Estimates, from a fitted model

Columns: ML-estimated bulk modulus [gigapascals]; ML-estimated maximum zone-centre phonon frequency [cm⁻¹]; ML-estimated shear modulus [gigapascals]
PbS<sub>2</sub> | 56, 470, 25
Al<sub>0.8</sub>Co<sub>6.32</sub>W<sub>0.8712</sub>Ta<sub>0.0088</sub> | 209, 310, 100
VTm<sub>4</sub>BO<sub>10</sub> | 141, 1200, 65
YKO<sub>2</sub> | 85, 470, 55
Bi<sub>2</sub>Sr<sub>3</sub>TeO<sub>9</sub> | 107, 690, 46
WZnCa<sub>2</sub>O<sub>6</sub> | 146, 830, 66
Au2CeSb2 | 80, 160, 27
Ga2Mo3C | 203, 620, 90
YAg<sub>3</sub>Br<sub>6</sub> | 22.4, 200, 7.3
ScK<sub>3</sub>F<sub>6</sub> | 35.7, 510, 18
N<sub>5</sub>H<sub>7</sub> | 11.0, 3600, 6.9
Nb5Pd | 193, 250, 62
Ir<sub>0.9</sub>Ru<sub>0.1</sub> | 338, 200, 220
AgAsO2 | 40.2, 740, 17
FeI<sub>2.94</sub>Cl<sub>0.06</sub>O<sub>9</sub> | 50, 860, 23
SiSnPd | 111, 290, 36